| formula | theory | remark | n-SBH [eV] |
|---|---|---|---|
| Im-3m Mo(100) on I-4 Cu2ZnSnSe4(100) | ML-r²SCAN+rVV10 with HSE06 band edges | this method failed a lab check | 0.21 |
| P63/mmc La(0001) on Pm-3m BaSnO3(100) | ML-r²SCAN+rVV10 with HSE06 band edges | this method failed a lab check | -0.92 |